Estimates, from a fitted model

Table. ML-estimated optical dielectric constant.
AlTlS2: 6.0
Na₂TiWO₆ (sodium titanium tungsten oxide): 4.77
CaCu₃O₁₂Si₄ (space group Im3̄): 3.93
C₀.₉₉Si₀.₀₁O₂: 2.08
Ca1.85Sn0.15TiSiS6: 6.9
NdBa₃As₃ (neodymium barium arsenide): 9.7
F₇INi₂Sn₂: 3.41
TlErSe₀.₁S₁.₉: 6.9
Al₀.₅In₀.₅Sb (aluminum indium antimonide): 11.8
K16N8Nb2O: 3.86
S₈SiV₄: 11.3
CCeFeO: 9.3
Pb₀.₈₉₆₄Hg₀.₀₉₉₆S₀.₉₆₆I₀.₀₃₈: 12.7
CeP₁₂Rh₄: 20.0
NaCdF3 (space group Pm-3m): 2.01
Hf₀.₈₈Gd₀.₁₂O₁.₉ (hafnium gadolinium oxide): 4.35
Y₂FeS₄ (yttrium iron sulfide): 5.9
Mn₂CdWO₆ (manganese cadmium tungsten oxide): 4.72
Yb5Fe11O24: 5.0
AlBrCa₂N₂: 4.22
Bi₂Te₁.₂S₀.₈Se: 21.1
Al₀.₄₁In₀.₀₃Ga₀.₅₀₄B₀.₀₅₆N: 4.66
H₄KO₅Sb: 2.57
Ba3B2Te6: 6.1